crystal & symmetry & theory & specific heat at constant volume at 298 K [kJ/(kg K)] \\
\hline
Bi2S2Te & No. 160 & ML-r2SCAN+rVV10 & 0.197 \\